# A fitted model's guesses for materials that may not exist (not calculations)

ML-r2SCAN and r2SCAN+rVV10 run on C36H34N2 (space group P21/m) finished: high-frequency relative permittivity = 3.1